Estimates for ideal, clean interfaces

Q: What does ML-predicted r²SCAN+rVV10 give for Im-3m Na(100) on Fm-3m LaH2(110)?
A: The interface separation energy is 0.65 J/m².

Q: What does ML-predicted r²SCAN+rVV10 give for Nb(110) on RuO2(101) (rutile structure) (remark: this method has passed no lab check, and failed one on pairs that react)?
A: The work of interfacial separation per unit area is 4.75 J/m².

Q: What does ML-predicted r²SCAN+rVV10 give for the Nb₃Pt(110)/InSe(0001) (P-6m2) interface (remark: this method failed a lab check: work of separation)?
A: The interface separation energy is 2.26 J/m².

Task: estimate the ML-predicted r²SCAN+rVV10 result for Fm-3m Pt(111) on P-3m1 ZrS2(0001) (remark: this method failed a lab check: work of separation).
Answer: interface separation energy 1.07 J/m²

Task: estimate the ML-predicted r²SCAN+rVV10 result for the Pd(100)/Ti₂InN(10-10) interface.
Answer: interface separation energy 3.09 J/m²

Task: estimate the ML-predicted r²SCAN+rVV10 result for the CaMg₂As₂(0001)/BaSe₃(100) interface.
Answer: interface separation energy 1.07 J/m²

Task: estimate the ML-predicted r²SCAN+rVV10 result for Pnma SnSe(100) on F-43m ZnSe(110).
Answer: interface separation energy 0.31 J/m²

Task: estimate the ML-predicted r²SCAN+rVV10 result for the Ga₄GeO₈(001)/GaSb(110) interface.
Answer: interface separation energy 0.96 J/m²

Task: estimate the ML-predicted r²SCAN+rVV10 result for the PrH₂(111)/Ca(110) interface.
Answer: interface separation energy 0.92 J/m²

Task: estimate the ML-predicted r²SCAN+rVV10 result for the Pb(100)/Ta₅Ge₃(110) interface.
Answer: interface separation energy 2.07 J/m²

Q: What does ML-predicted r²SCAN+rVV10 give for the NbSe₂(0001)/Ba₂CaWO₆(101) interface (remark: this method failed a lab check: work of separation)?
A: The interface separation energy is 0.65 J/m².

Task: estimate the ML-predicted r²SCAN+rVV10 result for the Co₂FeAl(111)/NiSi₂(111) interface.
Answer: interface separation energy 4.97 J/m²

Task: estimate the ML-predicted r²SCAN+rVV10 result for the NbIr(101)/ErAs(100) interface.
Answer: interface separation energy 2.53 J/m²

Task: estimate the ML-predicted r²SCAN+rVV10 result for the Mo(111)/YGe(010) interface.
Answer: interface separation energy 3.14 J/m²

Task: estimate the ML-predicted r²SCAN+rVV10 result for P-3m1 AgScSe2(0001) on Pbam Pb3O4(110).
Answer: interface separation energy 0.8 J/m²

Task: estimate the ML-predicted r²SCAN+rVV10 result for the Cd(10-10)/Pd₇Se₄(010) interface.
Answer: interface separation energy 2.09 J/m²

Q: What does ML-predicted r²SCAN+rVV10 give for the ScNi₂(111)/Mg(0001) interface?
A: The interface separation energy is 2.71 J/m².

Q: What does ML-predicted r²SCAN+rVV10 give for the Pd(110)/Ni₂In₃(01-11) interface?
A: The interface separation energy is 3.58 J/m².

Task: estimate the ML-predicted r²SCAN+rVV10 result for the Ta₂Se(001)/P(010) interface (remark: this method failed a lab check: work of separation).
Answer: interface separation energy 0.36 J/m²

Task: estimate the ML-predicted r²SCAN+rVV10 result for Im-3m Ta(100) on P3121 Te(10-10) (remark: this method failed a lab check: work of separation).
Answer: interface separation energy 3.65 J/m²

Q: What does ML-predicted r²SCAN+rVV10 give for the Cu₂MgSiSe₄(110)/Ag₃PSe₄(110) interface?
A: The interface separation energy is 0.65 J/m².

Q: What does ML-predicted r²SCAN+rVV10 give for Ga(010) on Li₂O(111) (remark: this method failed a lab check: a work of adhesion's change between two substrates)?
A: The work of interfacial separation per unit area is 0.52 J/m².

Task: estimate the ML-predicted r²SCAN+rVV10 result for the Zr₅Te₆(10-11)/KNbO₃(010) interface (remark: this method failed a lab check: work of separation).
Answer: interface separation energy 0.91 J/m²

Task: estimate the ML-predicted r²SCAN+rVV10 result for C2/m Sr2Ru3O10(10-1) on Fm-3m MgSe(100) (remark: this method failed a lab check: work of separation).
Answer: interface separation energy 1.06 J/m²

Q: What does ML-predicted r²SCAN+rVV10 give for I4/mcm W2B(001) on P42/mnm RuO2(101)?
A: The interface separation energy is 5.08 J/m².

Task: estimate the ML-predicted r²SCAN+rVV10 result for Pbcn Mo2C(111) on Cmcm TlI(001) (remark: this method failed a lab check: work of separation).
Answer: interface separation energy 1.27 J/m²

Q: What does ML-predicted r²SCAN+rVV10 give for the HfMo₂(110)/CuInS₂(110) interface (remark: this method failed a lab check: work of separation)?
A: The interface separation energy is 3.23 J/m².

Q: What does ML-predicted r²SCAN+rVV10 give for CuZn(110) on α-cristobalite-type SiO₂(111) (remark: this method failed a lab check: a work of adhesion's change between two substrates)?
A: The work of interfacial separation per unit area is 0.58 J/m².

Task: estimate the ML-predicted r²SCAN+rVV10 result for the WSi₂(001)/TaB(010) interface.
Answer: interface separation energy 5.45 J/m²

Task: estimate the ML-predicted r²SCAN+rVV10 result for the Ru(0001)/HoHg(100) interface.
Answer: interface separation energy 3.76 J/m²

Q: What does ML-predicted r²SCAN+rVV10 give for the HoRh(110)/Ag₂BaSnS₄(001) interface (remark: this method failed a lab check: work of separation)?
A: The interface separation energy is 1.99 J/m².

Task: estimate the ML-predicted r²SCAN+rVV10 result for the TaP(103)/Bi₃Se₄(0001) interface.
Answer: interface separation energy 0.78 J/m²